Estimates, from a fitted model

Each compound, then its ML-estimated band gap energy [eV]
ScTlS1.95Se0.05 is 1.48
Ba0.9Sr0.1O is 4.16
Fd-3m NbTlTeO6 is 2.98
Ag2Cr0.2W0.8O4 is 2.73
Ga2SiPbS0.7Se5.3 is 2.22
MnAgBi3Se6 is 0.52
Y3BWO9 is 3.94
Cs2AgBiCl2.88I3.12 is 2.19